Learned estimates of DFT results.

## monoclinic Ag₃Au₂Ba₂ (space group C2/m)
ML-r²SCAN+rVV10 results
formation energy per atom including spin-orbit coupling: -0.40 eV/atom